# Neural-network predictions for real and hypothetical materials

## amorphous Sb28Ge13S59
ML-r2SCAN with HSE06's shift results
remark: a learned potential made the glass; this method failed a lab check
predicted Tauc gap: 1.8 eV

## amorphous Ag35S56Se9
ML-r2SCAN with HSE06's shift results
remark: a learned potential made the glass; this method failed a lab check
predicted Tauc gap: 1.0 eV

## amorphous Ti37Ag19Se44
ML-r2SCAN with HSE06's shift results
remark: a learned potential made the glass; this method failed a lab check
predicted Tauc gap: 1.9 eV

## amorphous Si0.88Ti0.12O0.301N1.133
ML-r2SCAN with HSE06's shift results
remark: a learned potential made the glass; this method failed a lab check
predicted Tauc gap: 3.4 eV